Al<sub>13</sub>Ca in Fm-3c, no. 226 by ML-DFT-r2SCAN => Debye temperature from the mean phonon frequency 418 K
O<sub>4</sub>RbTc in I4<sub>1</sub>/a, no. 88 by ML-DFT-r2SCAN => Debye temperature from the mean phonon frequency 671 K
PdSc in P2<sub>1</sub>3, no. 198 by ML-DFT-r2SCAN => Debye temperature from the mean phonon frequency 276 K
O in P6<sub>3</sub>/mmc, no. 194 by ML-DFT-r2SCAN => Debye temperature from the mean phonon frequency 894 K
Y3Si2O6Cl5 in C2/m by ML-DFT-r2SCAN => Debye temperature from the mean phonon frequency 659 K
Lu<sub>2</sub>Pb<sub>3</sub>S<sub>28</sub>W<sub>9</sub> in Cm, no. 8 by ML-r²SCAN+rVV10 => Debye temperature from the mean phonon frequency 456 K
Co<sub>2</sub>Pt<sub>3</sub>Rh in Cmmm, no. 65 by ML-DFT-r2SCAN => Debye temperature from the mean phonon frequency 286 K
Mg4Mn3Zn4In2N3 in P-62m by ML-DFT-r2SCAN => Debye temperature from the mean phonon frequency 431 K
BaCa<sub>2</sub>Ge<sub>3</sub>O<sub>9</sub> in P1, no. 1 by ML-DFT-r2SCAN => Debye temperature from the mean phonon frequency 690 K
Cl<sub>10</sub>ORb<sub>4</sub>Ru<sub>2</sub> in I4/mmm, no. 139 by ML-r²SCAN+rVV10 => Debye temperature from the mean phonon frequency 344 K
AgInS<sub>8</sub>Sc<sub>3</sub>Y in I-42m, no. 121 by ML-DFT-r2SCAN => Debye temperature from the mean phonon frequency 388 K
BrIr<sub>3</sub>O<sub>12</sub>Pb<sub>5</sub> in P6<sub>3</sub>, no. 173 by ML-r²SCAN+U => Debye temperature from the mean phonon frequency 555 K